- Cu3TaSe4 [P-43m], (100) surface: ML-r2SCAN meta-GGA surface energy σ 0.49 J/m2